Surrogate-model predictions

We ran ML-HSE06 on a V_Hf vacancy next to interstitial N in HfO2 in Pca21 and found that its Fermi-level-dependent binding energy at mid-gap is 1.86 eV.
We ran ML-estimated HSE06 on the nearest-neighbour configuration of interstitial Co and Li on the Ga sublattice in wurtzite GaN and found that its binding energy of the neutral pair is 5.93 eV.
When a nearest-neighbor pair of an extra, interstitial nitrogen atom and zirconium in place of one aluminum atom in α-Al2O3 is calculated with surrogate HSE06 (remark: shallow levels aren't counted), the transition level above valence band (0/-1) is 6.71 eV.
When a nearest-neighbor pair of a Si atom at an interstitial site and a Co atom occupying a C site in 4H-SiC is calculated with surrogate HSE06, the energy gain upon Co_C(-1) + Si_i(0) → Co_C–Si_i(-1) is 1.9 eV.